Estimates, from a fitted model

For each compound: ML-estimated elastic constant c33 [GPa]; ML-estimated melting temperature [kelvins]; ML-estimated volume per atom [Å³]; ML-estimated Debye temperature [K]; ML-estimated highest zone-centre phonon frequency [cm⁻¹]
intermetallic Bi2Mg = 58, 606, 29.8, 140, 175
KV(HO2)2 = 42.8, 708, 12.73, 320, 2388
Li2GdB2N = 178, 1628, 11.63, 530, 869
SnC = 244, 1450, 15.80, 460, 644
Ce0.044Mg0.044In0.684Ga0.228N (P63mc) = 242, 1740, 14.40, 420, 678
NiIn6 = 91, 534, 23.0, 180, 184
MgAs (magnesium arsenide) = 100, 1315, 21.7, 320, 302
FeTeO3 = 128, 1156, 13.43, 340, 741